Estimated by a model fitted to DFT

crystal & theory & work of interfacial separation [J m⁻²] \\
\hline
MgAg(100) covered by technetium(10-10) & ML-estimated r2SCAN+rVV10 & 2.8 \\
ZnO$_{2}$H$_{2}$(001) covered by lithium hydroxide (001) & ML-estimated r2SCAN+rVV10 & 0.7 \\
scandium monogermanide (010) covered by Nb$_{3}$Te$_{4}$(10-10) & ML-estimated r2SCAN+rVV10 & 1.2 \\
R-3m B(01-12) on Fm-3m KI(100) & ML-estimated r2SCAN+rVV10 & 0.5 \\